Machine-learning estimates, not calculations

| Formula | Method | Remark | Ideal work of separation [J m⁻²] |
|---|---|---|---|
| tetragonal Y$_2$BiO$_2$(101)/cubic GaP(111)B interface | estimated r2SCAN+rVV10 | this method failed a lab check: work of separation | 1.63 |
| anti-ThCr2Si2-type La$_2$BiO$_2$(101)/fcc Cu(111) interface | estimated r2SCAN+rVV10 | - | 1.59 |
| cubic PtSn$_2$(110)/zircon-type HfSiO$_4$(101) interface | estimated r2SCAN+rVV10 | this method failed a lab check: work of separation | 0.88 |
| interface between Ta(110) and HfO$_2$(111) (baddeleyite type) | estimated r2SCAN+rVV10 | this method failed a lab check: a work of adhesion's change between two substrates | 2.26 |
| P63/mmc AlTi4N3(0001) on Pnma GdGaO3(110) | estimated r2SCAN+rVV10 | this method failed a lab check: work of separation | 2.91 |
| hexagonal Hf$_3$Al$_3$C$_5$(0001)/cubic InAs(110) interface | estimated r2SCAN+rVV10 | this method failed a lab check: work of separation | 1.79 |
| rhombohedral KYS$_2$(10-14)/tetragonal Cs$_2$HgO$_2$(110) interface | estimated r2SCAN+rVV10 | - | 0.65 |
| Pm-3m NbRh3(111) on Fm-3m BaS(100) | estimated r2SCAN+rVV10 | this method failed a lab check: work of separation | 1.41 |